Estimated by a model fitted to DFT

## I41/amd WB(001) grown on P63mc CdS(11-20)
ML-estimated r²SCAN+rVV10 results
remark: this method failed a lab check: work of separation
ideal work of separation (W_sep): 1.07 J m-2

## Pnma NiGe(001) grown on Cmcm ZrSi(010)
ML-estimated r²SCAN+rVV10 results
ideal work of separation (W_sep): 2.34 J m-2

## Fm-3m InTe(110) on P6/mmm ScB2(10-11)
ML-estimated r²SCAN+rVV10 results
ideal work of separation (W_sep): 1.83 J m-2

## P-3m1 Ta2C(0001) grown on Pm-3n V3Si(110)
ML-estimated r²SCAN+rVV10 results
ideal work of separation (W_sep): 5.01 J m-2